# ML estimates for real and hypothetical materials

| Compound | Space group | Case | Theory | Ionization potential [eV] |
|---|---|---|---|---|
| Y3AlO6 (110) surface | Cmc2_1 | from the bulk band edges | ML-HSE06 | 6.1 |
| Ra11Ti2In6N16 (211) surface | I422 | from the bulk band edges | ML-HSE06 | 2.7 |
| zinc-blende magnesium sulfide (110) surface | - | from the bulk band edges | ML-r2SCAN | 6.8 |
| Ra3Zr2O7 (110) surface | Cmc2_1 | from the bulk band edges | ML-HSE06 | 5.7 |
| BaAl2S2 (103) surface | I4_1/amd | from the bulk band edges | ML-r²SCAN+rVV10 | 4.0 |
| WGeO4 (101) surface | I4_1/a | from the bulk band edges | ML-HSE06 | 6.1 |
| Na8Ti5O14 | P-1 | (100) surface, from the bulk band edges | ML-r2SCAN | 5.0 |
| BiCu2O4 (110) surface | C2/c | from the bulk band edges | ML-HSE06 | 6.1 |
| lead aluminate (PbAl2O4) | P2_13 | (110) surface, from the bulk band edges | ML-r2SCAN | 6.8 |
| potassium bismuth sulfide (KBiS2) | P2_1 | (10-1) surface, from the bulk band edges | ML-HSE06 | 5.1 |
| silver metagermanate (Ag2GeO3) | P2_12_12_1 | (201) surface, from the bulk band edges | ML-HSE06 | 6.5 |
| LaSiAsP2 (110) surface | Pna2_1 | from the bulk band edges | ML-r²SCAN+rVV10 | 4.4 |